Approximate values from a learned model for possibly hypothetical materials (not first-principles results).

* Zr$_{6}$CoSb$_{2}$ in Cmcm: ML-r2SCAN meta-GGA percentage of solar radiation absorbed by an opaque slab 44.7 %
* Hf4CdZn5 in P4/mmm: ML-r2SCAN meta-GGA percentage of solar radiation absorbed by an opaque slab 41.7 %
* VCo$_{6}$Pt$_{4}$W in Cc: ML-r2SCAN meta-GGA percentage of solar radiation absorbed by an opaque slab 34.2 %
* MnPtIrO$_{6}$ in P$\bar{3}$1c: ML-r2SCAN+U percentage of solar radiation absorbed by an opaque slab 70.2 %
* Ti2Fe2Al in Immm: ML-r2SCAN meta-GGA percentage of solar radiation absorbed by an opaque slab 42.2 %
* Y6Ag5Al in Cmmm: ML-r2SCAN meta-GGA percentage of solar radiation absorbed by an opaque slab 42.9 %
* LaYAs$_{2}$ in R$\bar{3}$m: ML-r2SCAN meta-GGA percentage of solar radiation absorbed by an opaque slab 63.5 %
* Au$_{8}$Ag$_{2}$Ge in C2/m: ML-r2SCAN meta-GGA percentage of solar radiation absorbed by an opaque slab 24.4 %
* La$_{2}$Au$_{4}$In$_{3}$Mg in P4/mmm: ML-r2SCAN meta-GGA percentage of solar radiation absorbed by an opaque slab 37.2 %
* CoScAl in C2/m: ML-r2SCAN meta-GGA percentage of solar radiation absorbed by an opaque slab 44.4 %
* ScPd$_{14}$Au in P4/mmm: ML-r2SCAN meta-GGA percentage of solar radiation absorbed by an opaque slab 29.7 %
* HfSc2Al4InPd12Pt4 in P-3m1: ML-r2SCAN meta-GGA percentage of solar radiation absorbed by an opaque slab 41.7 %
* YSi$_{11}$Al in P$\bar{4}$3m: ML-r2SCAN meta-GGA percentage of solar radiation absorbed by an opaque slab 56.6 %
* Mg$_{4}$Ag$_{15}$Al in P4/mmm: ML-r2SCAN meta-GGA percentage of solar radiation absorbed by an opaque slab 14.0 %
* W$_{2}$Rh$_{3}$Zn in P4/mmm: ML-r2SCAN meta-GGA percentage of solar radiation absorbed by an opaque slab 36.3 %
* LaCa$_{11}$In in P4$_{2}$/nnm: ML-r2SCAN meta-GGA percentage of solar radiation absorbed by an opaque slab 30.5 %